Approximate values from a learned model (not calculations).

Formula, Symmetry, Theory, low-frequency dielectric constant
Br2Ca2O, Pnma, ML-DFT (r2SCAN), 9.1
BaF18Fe2Sn3, P-3m1, ML-r²SCAN+U and HSE06, 6.6
AsGa2LiP4Si2, P-1, ML-HSEsol, 10.9
LaAg2AlO2S2, P4mm, ML-DFT (r2SCAN), 23.4
BrNb3O12Sr5, Cm, ML-DFT (r2SCAN), 15.5
F2Ge, C2/c, ML-DFT (r2SCAN), 15.9
F6LiRbTi, P21/c, ML-DFT (r2SCAN), 7.3
Cd2Cl6Hg, P42/mnm, ML-DFT (r2SCAN), 8.9
Cu2VO6, C2/c, "ML-r²SCAN+U, with HSE06's ε∞", 8.0
RbBaLaMo3O12, C2, "ML-r²SCAN+U, with HSE06's ε∞", 10.5
Cs2PbS3, P-1, ML-r²SCAN and r²SCAN+rVV10, 8.2
BiO3Tm, P21/c, ML-DFT (r2SCAN), 22.9